# Neural-network predictions for real and hypothetical materials

NiCaSrS<sub>4</sub> (#55) by ML-r2SCAN => enthalpy of formation -1.42 eV atom⁻¹
amorphous Hf<sub>0.62</sub>Zr<sub>0.27</sub>Al<sub>0.11</sub>O<sub>1.945</sub> by ML-r²SCAN+rVV10 (remark: a learned potential made the glass) => mass density ρ<sub>m</sub> 7.88 g/cm³